Calculated results with some random noise added

Compound; System; Theory; Remark; Result
monoclinic HfO2; one N atom in an interstitial position in the first coordination shell of Si occupying one Hf site; approximate HSE06; N_i can rearrange into a lower defect; binding energy (Fermi level at mid-gap) 1.51 eV
alpha-GaN; Ge on Ga's site next to P on N's site; approximate HSE06; -; fixed-charge binding energy (q = +1) 0.01 eV
zinc-blende GaAs; N in place of one As atom paired with N at an As site; approximate HSE06; -; binding energy when E_F lies at the valence band's top 0.06 eV